Estimates, from a fitted model

ML-estimated melting point [K]
Fe10Ga2Na3 is 1188
LuFeNi2 is 1422
In2Li13 is 564
GeO4Rb2Zn is 1414
H4Li4Mo is 860
I7Rb2Sn2Tl is 644
NNaOSi is 1603
CdGa2GeSe6 is 1097
Br3PbTl is 609
LaMn is 1139
CaCd2 (Fd-3m) is 988
cubic Ca3Ge4Rh4 (I-43m) is 1495